# Output of a DFT surrogate for materials that may not exist (not first-principles results)

crystal & method & remark & work of interfacial separation per unit area [J m-2] \\
\hline
Cd(0001) on Ta-ended Ta2B(001) (CuAl2 structure) & ML-r2SCAN+rVV10 & this method failed a lab check & 2.74 \\
CaWO$_{4}$(001)–Mg(0001) interface & ML-r2SCAN+rVV10 & this method failed a lab check & 0.57 \\
Sb$_{2}$O$_{3}$(100)–Ir(001) interface & ML-r2SCAN+rVV10 & this method failed a lab check & 1.22 \\
Al-terminated Ti$_{2}$AlN(0001)–Au(001) interface & ML-r2SCAN+rVV10 & this method failed a lab check & 3.33 \\
NiGe(111)–Ta(110) interface & ML-r2SCAN+rVV10 & this method failed a lab check & 3.94 \\
W$_{2}$B(101)–Al$_{3}$Sc(111) interface & ML-r2SCAN+rVV10 & this method failed a lab check & 3.98 \\
ZrSi(210)–Co(0001) interface & ML-r2SCAN+rVV10 & this method failed a lab check & 3.51 \\
BaO(001)–Ir(001) interface & ML-r2SCAN+rVV10 & this method failed a lab check & 1.41 \\
Nb(110) on BeAl2O4(100) (olivine structure) & ML-r2SCAN+rVV10 & this method failed a lab check & 1.98 \\
OsO$_{2}$(110)–CuAu(101) interface & ML-r2SCAN+rVV10 & this method failed a lab check & 1.63 \\
Ti-terminated Ti$_{2}$GaC(0001)–RuAl(110) interface & ML-r2SCAN+rVV10 & this method failed a lab check & 5.09 \\
BaO-terminated BaTiO$_{3}$(001)–Tl(0001) interface & ML-r2SCAN+rVV10 & this method failed a lab check & 0.43 \\
Sc-terminated ScB$_{2}$(0001)–CuPd(110) interface & ML-r2SCAN+rVV10 & this method failed a lab check & 4.19 \\
Pt3Sn(111) on CaTiO3(001) (orthorhombic perovskite structure) & ML-r2SCAN+rVV10 & this method failed a lab check & 0.90 \\
Ni$_{2}$Si(101)–Pt(111) interface & ML-r2SCAN+rVV10 & this method failed a lab check & 4.15 \\
TiSi-terminated Ti$_{5}$Si$_{3}$(0001)–NiAl(110) interface & ML-r2SCAN+rVV10 & this method failed a lab check & 3.01 \\
AlN(10$\bar{1}$0)–Au(001) interface & ML-r2SCAN+rVV10 & this method failed a lab check & 1.90 \\
VB(101)–Pd(111) interface & ML-r2SCAN+rVV10 & this method failed a lab check & 4.32 \\
Sn-terminated CaSnO$_{3}$(010)–CuAu(101) interface & ML-r2SCAN+rVV10 & this method failed a lab check & 1.43 \\
RuO$_{2}$(110)–Nb(110) interface & ML-r2SCAN+rVV10 & this method failed a lab check & 4.85 \\
CoAl(110) on NiSi(111) (MnP structure) & ML-r2SCAN+rVV10 & this method failed a lab check & 3.40 \\
Ta$_{2}$C(0001)–Cd(0001) interface & ML-r2SCAN+rVV10 & this method failed a lab check & 2.85 \\
Ca-terminated CaSnO$_{3}$(010)–Ti(0001) interface & ML-r2SCAN+rVV10 & this method failed a lab check & 2.37 \\
NiAl(110) on La2SiO5(−101) (X1 oxyorthosilicate structure) & ML-r2SCAN+rVV10 & this method failed a lab check & 1.05 \\